Learned estimates of DFT results for materials that may not exist (not calculations)

| Crystal | Space group | System | Method | Ionization potential [eV] |
|---|---|---|---|---|
| triclinic Bi3Mn4ScI8O32 | P-1, triclinic | (-125) surface plane | ML-r2SCAN | 5.6 |
| monoclinic ZrBiO4 | P2/c, monoclinic | (100) surface plane | ML-r2SCAN | 5.7 |
| triclinic Sb4S10 | P-1, triclinic | (1-10) surface plane | ML-r2SCAN+D4 | 5.8 |
| V5Ga3Fe2O20 | Amm2 | (001) surface | ML-r2SCAN+U | 7.8 |